Surrogate-model predictions

monoclinic HfO2 (P21/c), As on O's site next to W on Hf's site | surrogate HSE06 hybrid DFT (remark: shallow levels aren't counted) | transition level above valence band (0/-1): 3.86 eV